ML estimates

When CaV<sub>2</sub>O<sub>2</sub>F<sub>6</sub> (space group No. 1) is calculated with ML-r²SCAN+U and HSE06, the largest clamped film e31f is 0.53 C/m².

We ran ML-r²SCAN+rVV10 and r²SCAN on Sn<sub>2</sub>TeS<sub>3</sub> (space group No. 156) and found that its largest clamped film e31f is 0.183 C/m².